According to ML-r2SCAN+rVV10 with HSE06 band edges, the Sr-terminated orthorhombic perovskite-structured SrHfO3(010)–Fe(110) interface has a Schottky barrier Φ_n of 1.94 eV. At the ML-r2SCAN+rVV10 with HSE06 band edges level, the lithiophosphate-structured Li3PO4(010)–Ir(001) interface shows a Schottky barrier Φ_n of 4.58 eV. According to ML-r2SCAN+rVV10 with HSE06 band edges, Ta(110) on Ca-ended CaSnO3(010) (orthorhombic perovskite structure) has a Schottky barrier Φ_n of -0.08 eV. According to ML-r2SCAN+rVV10 with HSE06 band edges, the fluorite-structured CdF2(111)–Ta(110) interface has a Schottky barrier Φ_n of 0.19 eV. According to ML-r2SCAN+rVV10 with HSE06 band edges, the bixbyite-structured Y2O3(110)–Rh(001) interface has a Schottky barrier Φ_n of 2.64 eV. At the ML-r2SCAN+rVV10 with HSE06 band edges level, the ZrO2(001) (tetragonal zirconia type)–Bi(0001) interface shows a Schottky barrier Φ_n of 1.27 eV. At the ML-r2SCAN+rVV10 with HSE06 band edges level, the γ-LiAlO2-structured LiAlO2(100)–Pt(111) interface shows a Schottky barrier Φ_n of 3.26 eV. According to ML-r2SCAN+rVV10 with HSE06 band edges, Pd(001) on TeO2(101) (paratellurite structure) has a Schottky barrier Φ_n of 1.94 eV. At the ML-r2SCAN+rVV10 with HSE06 band edges level, Sn(100) on Li2SiO3(100) (lithium metasilicate structure) shows a Schottky barrier Φ_n of 3.72 eV. At the ML-r2SCAN+rVV10 with HSE06 band edges level, the X2 oxyorthosilicate-structured Y2SiO5(001)–Pt(111) interface shows a Schottky barrier Φ_n of 4.21 eV. According to ML-r2SCAN+rVV10 with HSE06 band edges, the orthorhombic perovskite-structured YAlO3(100)–Sb(0001) interface has a Schottky barrier Φ_n of 3.80 eV. At the ML-r2SCAN+rVV10 with HSE06 band edges level, the scheelite-structured SrMoO4(001)–Ir(001) interface shows a Schottky barrier Φ_n of 1.40 eV.